glassy Si0.52Y0.32Al0.16Ox was studied in ML-DFT-r2SCAN (remark: a learned potential made the glass), where its estimated gap with tail states equals 4.66 eV. glassy As0.31S0.31Sb0.3Ga0.08 was studied in ML-r²SCAN+D3 (remark: a learned potential made the glass), where its estimated gap without tail states equals 1.29 eV. Within ML-DFT-HSE06, glassy Si0.7Y0.24La0.06Ox (remark: a learned potential made the glass) is found to have an estimated gap with tail states of 5.85 eV. Within ML-DFT-HSE06, amorphous Ta59Al41 oxide (remark: a learned potential made the glass) is found to have an estimated gap with tail states of 4.80 eV. Within ML-DFT-r2SCAN, amorphous Al52Sb41Ti7 oxynitride with 7% N (remark: a learned potential made the glass) is found to have an estimated gap with tail states of 2.68 eV. Within ML-DFT-HSE06, amorphous Si70Ta30 oxynitride with 29% N (remark: a learned potential made the glass) is found to have an estimated gap with tail states of 3.37 eV. amorphous Mg57Si24Sr19 oxide was studied in ML-DFT-r2SCAN (remark: a learned potential made the glass), where its estimated gap with tail states equals 3.90 eV. glassy silicon lanthanum titanium oxynitride (Si0.76La0.16Ti0.08O0.96N0.64) was studied in ML-DFT-r2SCAN (remark: a learned potential made the glass), where its estimated gap with tail states equals 2.26 eV. Within ML-DFT-HSE06, glassy tellurium titanium oxynitride (Te0.76Ti0.24O1.479N0.347) (remark: a learned potential made the glass) is found to have an estimated gap with tail states of 2.83 eV. Within ML-DFT-HSE06, amorphous Al47Sr22As18Ca13 oxide (remark: a learned potential made the glass) is found to have an estimated gap with tail states of 4.91 eV. Within ML-DFT-r2SCAN, amorphous Si55Nd30Al15 oxide (remark: a learned potential made the glass) is found to have an estimated gap with tail states of 4.54 eV. glassy aluminum lanthanum silicon oxynitride (Al0.46La0.3Si0.24O1.219N0.268) was studied in ML-DFT-r2SCAN (remark: a learned potential made the glass), where its estimated gap with tail states equals 3.30 eV. glassy Se0.49Te0.26Sb0.13Si0.12 was studied in ML-DFT-HSE06 (remark: a learned potential made the glass), where its estimated gap without tail states equals 1.81 eV. glassy Al0.5Ta0.32Si0.13Ti0.05Ox was studied in ML-DFT-r2SCAN (remark: a learned potential made the glass), where its estimated gap with tail states equals 3.53 eV. glassy lanthanum silicon oxynitride (La0.81Si0.19O1.367N0.152) was studied in ML-DFT-r2SCAN (remark: a learned potential made the glass), where its estimated gap with tail states equals 3.24 eV. Within ML-DFT-HSE06, glassy Se0.93Ge0.03Ga0.02Si0.02 (remark: a learned potential made the glass) is found to have an estimated gap without tail states of 2.21 eV. amorphous As52Si6S42 was studied in ML-DFT-HSE06 (remark: a learned potential made the glass), where its estimated gap without tail states equals 2.31 eV. Within ML-r²SCAN+D3, glassy Se0.45Ge0.38Si0.17 (remark: a learned potential made the glass) is found to have an estimated gap without tail states of 1.46 eV. Within ML-DFT-HSE06, glassy Ti0.44La0.38Si0.18Ox (remark: a learned potential made the glass) is found to have an estimated gap with tail states of 4.62 eV. Within ML-r²SCAN+D3, glassy Se0.63As0.2Sb0.09Si0.08 (remark: a learned potential made the glass) is found to have an estimated gap without tail states of 1.78 eV. glassy Se0.45As0.26Sb0.22Ge0.07 was studied in ML-r²SCAN+D3 (remark: a learned potential made the glass), where its estimated gap without tail states equals 1.50 eV. glassy Ge0.48Te0.33Se0.19 was studied in ML-r²SCAN+D3 (remark: a learned potential made the glass), where its estimated gap without tail states equals 1.11 eV. glassy Al0.69Si0.24La0.07Ox was studied in ML-DFT-HSE06 (remark: a learned potential made the glass), where its estimated gap with tail states equals 5.47 eV. Within ML-DFT-HSE06, amorphous Se92Sc8 oxynitride with 15% N (remark: a learned potential made the glass) is found to have an estimated gap with tail states of 3.63 eV.